Estimated by a model fitted to DFT

With ML-HSE, we obtain for an As–Zn defect pair (As_N–Zn_Al) in aluminium nitride a pairing energy (> 0 is attractive) for (As_N-Zn_Al)⁺⁴ from As_N⁺³ + Zn_Al⁺¹ of 2.72 eV.
Calculations on a C–C defect pair (C_O–C_Zn) in zinc monoxide with ML-HSE yield a pairing energy (> 0 is attractive) for (C_O-C_Zn)⁺² from C_O⁰ + C_Zn⁺² of 1.89 eV.